Surrogate-model predictions

crystal; theory; remark; result
Nb2C(011) on top of SiO2(110) (I-42d); surrogate r2SCAN+rVV10; this method failed a lab check: work of separation; work of separation (WoS) 1.83 J/m^2
GeAsSe(001) on top of Sr3SiO(010); surrogate r2SCAN+rVV10; -; work of separation (WoS) 0.75 J/m^2
TiRe(111) on top of Mn2Au(103); surrogate r2SCAN+rVV10; -; work of separation (WoS) 3.62 J/m^2
Pm-3n V3Sn(100) on Fm-3m Rb2Se(111); surrogate r2SCAN+rVV10; this method failed a lab check: work of separation; work of separation (WoS) 0.75 J/m^2
trigonal La2O3(0001) on top of hexagonal Si3N4(11-20); surrogate r2SCAN+rVV10; -; work of separation (WoS) 1.85 J/m^2
Au(111) on top of hexagonal Co(10-11); surrogate r2SCAN+rVV10; -; work of separation (WoS) 3.05 J/m^2
Ta3Al2C(110) on top of SrTl(110); surrogate r2SCAN+rVV10; -; work of separation (WoS) 2.23 J/m^2
Pb(001) on baddeleyite-type HfO2(−111); surrogate r2SCAN+rVV10; this method failed a lab check: a work of adhesion's change between two substrates; interfacial cleavage energy 0.49 J/m^2
Ti3AlN(110) on top of LaS(100); surrogate r2SCAN+rVV10; -; work of separation (WoS) 2.02 J/m^2
PtCoO2(0001) on top of SrCaSn(001); surrogate r2SCAN+rVV10; this method failed a lab check: work of separation; work of separation (WoS) 3.95 J/m^2
La2BiO2(101) on top of OsAs2(010); surrogate r2SCAN+rVV10; this method failed a lab check: work of separation; work of separation (WoS) 1.29 J/m^2
AlInN2(010) [wurtzite (10-10)] on top of PtS(110); surrogate r2SCAN+rVV10; -; work of separation (WoS) 1.46 J/m^2
Cd(0001) on top of NaYS2(10-14); surrogate r2SCAN+rVV10; this method failed a lab check: work of separation; work of separation (WoS) 0.51 J/m^2
TaIr3(100) on top of A15 W(100); surrogate r2SCAN+rVV10; -; work of separation (WoS) 6.06 J/m^2
LaNbO4(22-1) on top of Ca4As2O(001); surrogate r2SCAN+rVV10; -; work of separation (WoS) 0.87 J/m^2
CaGeN2(101) on top of Be2C(111); surrogate r2SCAN+rVV10; -; work of separation (WoS) 1.14 J/m^2
Fe(100) on top of Co2Al9(001); surrogate r2SCAN+rVV10; -; work of separation (WoS) 4.21 J/m^2
Pd(001) on Ti-terminated Ti2AlN(0001); surrogate r2SCAN+rVV10; this method has passed no lab check, and failed one on pairs that react; interfacial cleavage energy 5.7 J/m^2
P-31m Ta2N(11-2-1) on R-3c LaAlO3(0001); surrogate r2SCAN+rVV10; this method failed a lab check: work of separation; work of separation (WoS) 1.42 J/m^2
FePt(001) on top of AuSn(10-10); surrogate r2SCAN+rVV10; -; work of separation (WoS) 2.81 J/m^2
C2/m TaTe2(20-1) on Pm-3m LaMg(111); surrogate r2SCAN+rVV10; -; work of separation (WoS) 1.56 J/m^2
R-3m RbLuSe2(0001) on P-3m1 MgO2H2(0001); surrogate r2SCAN+rVV10; -; work of separation (WoS) 0.2 J/m^2
Fm-3m Cu(111) on Cmcm InI(001); surrogate r2SCAN+rVV10; this method failed a lab check: work of separation; work of separation (WoS) 0.84 J/m^2
MoP(10-11) on top of KPrS2(10-14); surrogate r2SCAN+rVV10; this method failed a lab check: work of separation; work of separation (WoS) 1.23 J/m^2
ZrRu(110) on top of Pt2Si3(0001); surrogate r2SCAN+rVV10; -; work of separation (WoS) 3.85 J/m^2
Cr3C2(001) on top of SrIn2P2(0001); surrogate r2SCAN+rVV10; this method failed a lab check: work of separation; work of separation (WoS) 2.34 J/m^2
LuRh2(111) on top of CoB(001); surrogate r2SCAN+rVV10; -; work of separation (WoS) 4.54 J/m^2
W2C(101) on top of Au(111); surrogate r2SCAN+rVV10; -; work of separation (WoS) 3.47 J/m^2
CaIn2P2(0001) on top of YF3(101); surrogate r2SCAN+rVV10; -; work of separation (WoS) 0.61 J/m^2
Pm-3m HoRh(110) on Ia-3d Y3Al5O12(110); surrogate r2SCAN+rVV10; this method failed a lab check: work of separation; work of separation (WoS) 2.29 J/m^2
orthorhombic perovskite BaTiO3(100) on top of MgAl2O4(100); surrogate r2SCAN+rVV10; -; work of separation (WoS) 2.22 J/m^2
Ta3AlC2(0001) on top of 6H SiC(0001)B; surrogate r2SCAN+rVV10; this method failed a lab check: work of separation; work of separation (WoS) 5.61 J/m^2